Estimates, from a fitted model

Hint: RbReCl8 [P4/nmm] has an ML-estimated C44 of 5.9 GPa.

pretty sure the ML-estimated bandgap of TaLa$_2$RbO$_6$ is 4.62 electron-volts

IIRC the ML-estimated melting temperature T_m of LiFeI3 is around 730 kelvins.

The room-temperature ML-estimated lattice constant of NdAg2P2 (space group I4/mmm) comes to 3.88 Å.